ML-r²SCAN predicts that amorphous SiO2/HfO2 with a dipole layer of Bi oxide (10.9×10¹⁴ cations/cm²) (remark: a learned potential made the glass; this method failed a lab check; the HfO2 is largely crystalline) has a threshold shift of -0.719 V.
ML-r²SCAN+U+rVV10 predicts that rhombohedral MnPbNa2Br6 (space group R3) has a hole mass of 2.62 m_e.
an ML model of a dielectric-dependent hybrid+SOC gives Ba0.5Sr0.5TiO3/Ba0.5Sr0.5Sn0.75Ge0.25O3 on SrTiO3(001) (remark: this method failed a lab check) a hole barrier from the first layer into the second of 0.75 eV.
ML-r²SCAN gives orthorhombic IrTl3H4 (space group Cmcm) (remark: without LO-TO splitting) a top optical phonon of 1955 cm⁻¹.
an ML model of the study of a defect (r²SCAN+rVV10, against HSE06's band edges) gives a Li-on-Mg substitution (Li_Mg) in hexagonal magnesium telluride (MgTe) (space group P63/mmc) (remark: further charges may be stable) a defect's formation energy in mid-gap, under the growth that favours it of 0.03 eV.
ML-r²SCAN+rVV10 gives Ba2SnBAsSe7 (space group P1) a hole mass of 1.76 m_e.
ML-HSE06 predicts that orthorhombic Rb6Ag3Nb2AsW4S8 (space group Fddd) has a predicted band gap of 0.72 eV.
ML-r²SCAN predicts that monoclinic WSnK5O2F11 (space group Cm) has an energy of formation of -2.92 eV per atom.
ML-r²SCAN+rVV10 predicts that the (111) surface of Nb3W2Ru3C (space group P4/mmm) has a work function of 4.29 eV.
ML-r²SCAN+rVV10 gives orthorhombic InSc3Eu4Cl6O7 (space group Pnnm) a shear modulus of 28.0 GPa.
an ML model of a dielectric-dependent hybrid+SOC gives the interface of β-Al0.75In0.5Ga0.75O3 with β-Al0.25In0.25Ga1.5O3, strained to β-Al0.5Ga1.5O3 (001) (remark: this method failed a lab check) a hole barrier from the first layer into the second of 0.11 eV.
ML-r²SCAN with HSE06 band edges gives an O vacancy defect (Vac_O) in monoclinic gallium antimonate (GaSbO4) (space group C2/c) (remark: further charges may be stable) a transition level above valence band (0/-1) of 3.60 eV.
ML-r²SCAN+rVV10 gives Pm-3m CoAl(100) on P-3m1 BaMg2P2(10-11) (remark: this method failed a lab check) a work of separation of 2.31 J/m².
ML-r²SCAN+rVV10 predicts that the MoSSe monolayer (Se side down)/Ni (100) interface has a unrelaxed work of separation of 1.45 J/m².
ML-RPBE gives a (010)-oriented orthorhombic Sn3Ag2La2 surface (space group Cmcm) an adsorption energy of OH by RPBE of -1.16 eV.
ML-r²SCAN+rVV10 with HSE06 band edges gives the arsenene monolayer/Zr (0001) interface (remark: this method failed a lab check) an electron barrier of 1.12 eV.
ML-r²SCAN predicts that monoclinic C8H7FO3 (space group C2) has an electronic permittivity by r2SCAN of 2.69.
ML-DD-RSH-CAM gives an O vacancy defect (Vac_O) in orthorhombic Lu3BO6 (space group Cmc21) (remark: further charges may be stable) a transition level above valence band (+1/0) of 5.52 eV.
ML-r²SCAN and r²SCAN+rVV10 predicts that orthorhombic GaScSi3O9 (space group Pmm2) has a static permittivity of 6.9.
ML-r²SCAN+rVV10 with HSE06 band edges predicts that the rhombohedral NiBr2 (0001)/tetragonal CuAlSe2 (103) heterojunction has a valence offset (film less substrate) of -1.07 eV.
ML-r²SCAN gives Mo8Si15 (space group I4/mmm) an energy of formation of -0.45 eV per atom.
ML-r²SCAN+rVV10 predicts that monoclinic Mg3Rb2Cl8 (space group C2/m) has a mean electron mass of 0.43 electron masses.
ML-r²SCAN+rVV10 predicts that a (100)-oriented cubic K2FrAs surface (space group Fm-3m) has an ionization potential of 1.56 eV.
ML-r²SCAN gives ZnHf2S4 (space group P-3m1) a resistivity at 300 K of 114 μΩ cm.
ML-r²SCAN+rVV10 predicts that orthorhombic PtGaZn3Se7 (space group Pmn21) has a predicted band gap of 0.00 eV.
ML-r²SCAN with HSE06's shift predicts that amorphous Si0.69Al0.31O1.71N0.09 (remark: a learned potential made the glass; this method failed a lab check) has a predicted Tauc gap of 6.37 eV.
ML-r²SCAN and r²SCAN+rVV10 predicts that orthorhombic Y3Ce3Li9RbSe14 (space group Amm2) has a static permittivity of 13.6.
ML-r²SCAN gives monoclinic Pb3S2Br2 (space group C2/m) a hole mass of 0.62 m_e.
ML-r²SCAN+rVV10 predicts that amorphous Si0.54Zr0.46O0.743N0.838 (remark: a learned potential made the glass) has a density of 4.20 g/cm³.
an ML model of a learned potential gives amorphous 77.9MgO·16.3Al2O3·5.8SiO2 a density of 2.89 g/cm³.
ML-r²SCAN+rVV10 predicts that amorphous Ta56P44 oxide (remark: a learned potential made the glass) has a formation energy of -2.73 eV/atom.
ML-HSE06+SOC predicts that the interface of GaAsSb (Sb fraction 0.5) with InAlAs (In fraction 0.8125), strained to InP (001) (remark: this method failed a lab check) has an electron barrier from the first layer into the second of -0.38 eV.